ML-HSE06 + spin-orbit coupling predicts that the InGaAs (18.75% In)/HgZnS (31.25% Hg) interface on GaAs(110) (remark: this method failed a lab check) has a VBO (first layer − the second layer) of 1.20 eV.
ML-HSE06 + spin-orbit coupling gives the In<sub>0.0625</sub>Al<sub>0.125</sub>Ga<sub>0.8125</sub>As/AlGaAs (18.75% Al) interface on InP(001) (remark: this method failed a lab check) a VBO (first layer − the second layer) of 0.02 eV.
ML-HSE06 + spin-orbit coupling gives In0.1875Ga0.8125N/In0.125Al0.375Ga0.5N on AlN(0001) (remark: this method failed a lab check) a VBO (first layer − the second layer) of 0.36 eV.
ML-HSE06 + spin-orbit coupling gives the GaPSb (62.5% Sb)/Al<sub>0.5625</sub>Ga<sub>0.4375</sub>As<sub>0.5625</sub>P<sub>0.4375</sub> interface on InP(001) (remark: this method failed a lab check) a VBO (first layer − the second layer) of 0.63 eV.
ML-HSE06 + spin-orbit coupling predicts that the InGaN (18.75% In)/AlGaN (25% Al) interface on Al<sub>0.75</sub>Ga<sub>0.25</sub>N(0001) (remark: this method failed a lab check) has a VBO (first layer − the second layer) of 0.48 eV.
ML-HSE06 + spin-orbit coupling predicts that the In<sub>0.1875</sub>Ga<sub>0.8125</sub>As<sub>0.5625</sub>P<sub>0.4375</sub>/Ge interface on GaAs(001) (remark: this method failed a lab check) has a VBO (first layer − the second layer) of -0.71 eV.
ML-HSE06 + spin-orbit coupling predicts that the InAlP (75% In)/GaAsSb (25% Sb) interface on GaAs(001) (remark: this method failed a lab check) has a VBO (first layer − the second layer) of -0.89 eV.
ML-HSE06 + spin-orbit coupling predicts that the In<sub>0.3125</sub>Ga<sub>0.6875</sub>As<sub>0.75</sub>Sb<sub>0.25</sub>/GaP interface on GaAs(001) (remark: this method failed a lab check) has a VBO (first layer − the second layer) of 0.80 eV.
ML-HSE06 + spin-orbit coupling gives InP/In0.6875Al0.125Ga0.1875As0.5P0.5 on GaAs(001) (remark: this method failed a lab check) a VBO (first layer − the second layer) of -0.18 eV.
ML-HSE06 + spin-orbit coupling predicts that the In<sub>0.5625</sub>Al<sub>0.1875</sub>Ga<sub>0.25</sub>As/InAsP (87.5% P) interface on AlAs(001) (remark: this method failed a lab check) has a VBO (first layer − the second layer) of 0.29 eV.
ML-HSE06 + spin-orbit coupling gives the In<sub>0.0625</sub>Al<sub>0.1875</sub>Ga<sub>0.75</sub>As/Hg<sub>0.375</sub>Cd<sub>0.625</sub>S<sub>0.0625</sub>Se<sub>0.9375</sub> interface on InP(110) (remark: this method failed a lab check) a VBO (first layer − the second layer) of 0.38 eV.
ML-HSE06 + spin-orbit coupling predicts that the In<sub>0.4375</sub>Ga<sub>0.5625</sub>As<sub>0.375</sub>Sb<sub>0.625</sub>/InAlAs (75% In) interface on InP(001) (remark: this method failed a lab check) has a VBO (first layer − the second layer) of 0.76 eV.